formula & functional & interface energy [J/m²] \\
\hline
Pd2B on H-terminated diamond (110) & ML-r²SCAN & 0.39 \\
MoRh3 on AlGaAs2(110) & ML-r²SCAN & 0.60 \\